A fitted model's guesses for possibly hypothetical materials (not calculations):

Sn₄SrBa₃S₉O₃ (P2₁)
functional: ML-r2SCAN
high-frequency dielectric constant: 4.49

IrZrSb (F4̄3m)
functional: ML-r2SCAN
clamped-ion permittivity ε_∞ computed with the r2SCAN functional: 14.8

Nb₄MnBa₆O₁₈ (R3̄m)
functional: ML-r2SCAN and HSE06
high-frequency dielectric constant: 4.71

MgCaP₂S₆ (R3)
functional: ML-r2SCAN and r2SCAN+rVV10
high-frequency dielectric constant: 4.68